Machine-learning estimates, not calculations

- ZrSiO4 in I41/amd, Ni-on-Si substitution and the Ag-on-Si substitution on neighbouring sites: ML-estimated HSE06 neutral-state association energy 0.79 eV
- anatase TiO2, Fe interstitial in charge state +2: ML-estimated r2SCAN hopping barrier for long-range diffusion 0.8 eV
- Hf0.5Zr0.5O2 in hafnia's polar orthorhombic form, with Hf and Zr in alternate (001) planes, As on Hf's site next to Si on Zr's site: surrogate HSE06 (remark: shallow levels aren't counted) E_C − ε(+2/+1) 4.75 eV
- rhombohedral LaAlO3, S on O's site next to Sn on Al's site: ML-estimated HSE06 binding energy (positive if they attract) (between neutral defects) 0.26 eV
- zinc-blende GaP, Se on P's site next to interstitial Mn: ML-estimated HSE06 (remark: shallow levels aren't counted) +2/+1 level, VBM-referenced 0.82 eV
- 4H-SiC, Bi on Si's site next to a vacancy of Si: ML-estimated HSE06 binding energy (positive if they attract) (Bi_Si(+1) + v_Si(-1) → Bi_Si–v_Si(0)) 1.19 eV
- GeO2 in P42/mnm, carbon migration by the interstitial mechanism, rutile, charge +2: estimated r2SCAN migration barrier 1.73 eV
- sinoite (Si2N2O), Sr on Si's site next to Y on Si's site: surrogate HSE06 charge-conserving binding energy for Sr_Si(-1) + Y_Si(-1) → Sr_Si–Y_Si(-2) 0.16 eV